Learned estimates of DFT results (not first-principles results).

We ran ML-DFT (r2SCAN) on Mg₂Zn₃SeS₄ (Cc, No. 9) and found that its intensity of the strongest IR band is 493 km/mol.
When CoAlF₆ (R-3, No. 148) is calculated with ML-DFT (r2SCAN), the intensity of the strongest IR band is 1129 km/mol.
We ran ML-DFT (r2SCAN) on Ba₃NiRuWO₉ (P6₃mc, No. 186) and found that its intensity of the strongest IR band is 3498 km/mol.
When Sc3(InO3)S3 (P-1) is calculated with ML-r²SCAN and PBEsol, the intensity of the strongest IR band is 1732 km/mol.
When Th₄MgSb₂N₄ (P4/nmm, No. 129) is calculated with ML-DFT (r2SCAN), the intensity of the strongest IR band is 7395 km/mol.
We ran ML-r²SCAN+U and PBEsol+U on Al₂In₂B₂PdO₁₀ (P-1, No. 2) and found that its intensity of the strongest IR band is 3216 km/mol.
When Ra₂TlCuTe₂F₂ (P-4m2, No. 115) is calculated with ML-DFT (r2SCAN), the intensity of the strongest IR band is 628 km/mol.
When Ag₂ZnBr₄ (Pmn2₁, No. 31) is calculated with ML-r²SCAN+rVV10 and r²SCAN, the intensity of the strongest IR band is 89 km/mol.
When Ca₃SrTe₄ (Cmmm, No. 65) is calculated with ML-r²SCAN+rVV10 and r²SCAN, the intensity of the strongest IR band is 502 km/mol.
When Ca₂YCdGa₃O₉ (P-1, No. 2) is calculated with ML-DFT (r2SCAN), the intensity of the strongest IR band is 1104 km/mol.
We ran ML-r²SCAN+rVV10 and r²SCAN on Ca₃Mg₅Bi₅Pb₂I₅ (P6₃/mcm, No. 193) and found that its intensity of the strongest IR band is 1468 km/mol.
We ran ML-r²SCAN+U and HSE06 on AgCrF₆ (R-3, No. 148) and found that its intensity of the strongest IR band is 1487 km/mol.
When Sr₃TaBe₄Ge₂O₁₃ (Cc, No. 9) is calculated with ML-DFT (r2SCAN), the intensity of the strongest IR band is 1761 km/mol.
When CsGe₂SiP₃ (P-3, No. 147) is calculated with ML-r²SCAN+rVV10 and r²SCAN, the intensity of the strongest IR band is 513 km/mol.
When Rb₂WF₇ (C2/c, No. 15) is calculated with ML-r²SCAN+U and HSE06, the intensity of the strongest IR band is 531 km/mol.
We ran ML-DFT (r2SCAN) on K₂Zr(IO₃)₆ (R-3, No. 148) and found that its intensity of the strongest IR band is 8154 km/mol.
We ran ML-DFT (r2SCAN) on Cd₂GeO₄ (Pnma, No. 62) and found that its intensity of the strongest IR band is 652 km/mol.
We ran ML-r²SCAN+U and HSE06 on Co₂(VO₄)(OH) (P1, No. 1) and found that its intensity of the strongest IR band is 1526 km/mol.
When BaYInTe₃ (Cmcm, No. 63) is calculated with ML-r²SCAN+rVV10 and r²SCAN, the intensity of the strongest IR band is 361 km/mol.
When CsGd₂AuO₄ (Cmcm, No. 63) is calculated with ML-r²SCAN and PBEsol, the intensity of the strongest IR band is 1677 km/mol.
When GaFeGe₂O₇ (P2₁/c, No. 14) is calculated with ML-r²SCAN+U and HSE06, the intensity of the strongest IR band is 1272 km/mol.
When Li₃ReF₆ (Pna2₁, No. 33) is calculated with ML-r²SCAN+U and HSE06, the intensity of the strongest IR band is 378 km/mol.
When Zn₄BeSe₅ (I-4m2, No. 119) is calculated with ML-DFT (r2SCAN), the intensity of the strongest IR band is 869 km/mol.
When AgSn₂InS₄ (I-42m, No. 121) is calculated with ML-r²SCAN+rVV10 and HSE06, the intensity of the strongest IR band is 1357 km/mol.